Estimated by a model fitted to DFT

| formula | theory | remark | W_sep [J/m^2] |
|---|---|---|---|
| hexagonal Lu(10-10)/tetragonal CuAl2(101) interface | estimated r2SCAN+rVV10 | - | 3.11 |
| Ce(001)/Mo-ended MoB2(0001) | estimated r2SCAN+rVV10 | this method has passed no lab check, and failed one on pairs that react | 3.22 |
| cubic Rh(110)/cubic ScS(100) interface | estimated r2SCAN+rVV10 | - | 2.9 |
| trigonal Co2AlSi2(11-20)/cubic Ni(111) interface | estimated r2SCAN+rVV10 | - | 4.31 |
| hexagonal Ho(10-10)/cubic AuZn(100) interface | estimated r2SCAN+rVV10 | - | 3.3 |
| Cd(0001)/N-ended tungsten carbide-type TaN(0001) | estimated r2SCAN+rVV10 | this method has passed no lab check, and failed one on pairs that react | 1.53 |
| Ir(001)/YB-ended YB2(11−21) | estimated r2SCAN+rVV10 | this method has passed no lab check, and failed one on pairs that react | 5.07 |
| tetragonal V3B2(110)/hexagonal Tm(0001) interface | estimated r2SCAN+rVV10 | - | 4.1 |
| tetragonal MoO2(101)/tetragonal Zr3GeO8(101) interface | estimated r2SCAN+rVV10 | this method failed a lab check: work of separation | 2.31 |
| Pm-3m TmTl(110) on F-43m ErNiSb(110) | estimated r2SCAN+rVV10 | this method failed a lab check: work of separation | 2.03 |
| cubic Al(111)/cubic NdMg2(111) interface | estimated r2SCAN+rVV10 | - | 2.05 |
| hexagonal BaAg5(11-21)/monoclinic MoO2(100) interface | estimated r2SCAN+rVV10 | - | 1.19 |